Machine-learned estimates follow: all values approximate what the named method would give, and none is a calculation or measurement. Some random noise has been added.

When the Pb(001)/WO2(111) interface with an amount of Cr equivalent to 1.33 ML (remark: this method has passed no lab check, and failed one on pairs that react) is treated with surrogate r²SCAN+rVV10, the work of separation after relaxation is 1.7 J m⁻².
If you need the segregation energy per atom (most stable interface position minus a position inside the semiconductor) for interstitial Zn at the junction of Hf5Ge3 and Si(111) (remark: an idealized interface), surrogate DFT (r2SCAN) gives -2.4 eV.
At the surrogate hybrid DFT (HSE06) level, the pair binding energy (positive means attraction) for neutral pair from neutral constituents for the (W_{B}–Li_{i}) defect complex in h-BN (No. 194) is 1.6 eV.
In the case of Te substituting for Si at the boundary between Si(110) and a film of ZrGa (remark: an idealized interface), the bulk-to-interface transfer energy (dopant energy at the best interface site minus that in the semiconductor) from surrogate DFT (r2SCAN) is -1.9 eV.
For a system consisting of the N-Au pair (N_O–Au_i) in cubic yttrium oxide, the surrogate hybrid DFT (HSE06) complex binding energy (neutral defects, energy cost of separating the pair) is about 1.6 eV.
Question: For the Zn$_{Al}$-Na$_{i}$ complex in theta-alumina, what is the E$_b$ (energy cost of separating the pair) for neutral pair from neutral constituents in surrogate hybrid DFT (HSE06)? Answer: 6.2 eV.
The surrogate r²SCAN+rVV10 work of adhesion (energy per area to part the interface into relaxed surfaces, leaving the impurity where the energy is lower) for ZnO(10-10) covered first with an amount of H equivalent to 1/4 ML and then with Ir(001) (remark: this method failed a lab check: a work of adhesion's change between two substrates) is 1.8 J m⁻².
The binding energy E_b (neutral pair from neutral constituents, energy cost of separating the pair) obtained with surrogate hybrid DFT (HSE06) for Ge on Si's site next to S on Si's site in diamond cubic Si (Fd-3m) is 0.20 eV.
In surrogate DFT (r2SCAN), the best-site segregation energy (interface minus semiconductor interior) associated with the amorphous Al2O3/Si(001) heterointerface hosting the Sb_Si substitutional defect (remark: an idealized interface; a learned potential made the glass) is -0.2 eV.
For the Eb for neutral pair from neutral constituents (isolated defects minus complex) of Te_P-Ta_i in ZB InP, surrogate hybrid DFT (HSE06) yields -0.4 eV.
Our surrogate hybrid DFT (HSE06) estimate of the binding energy (positive if they attract) (between neutral defects) for Mg substituting for Ge neighboring Zr substituting for Si in zincblende SiGe (an ordered alloy) is 2.4 eV.
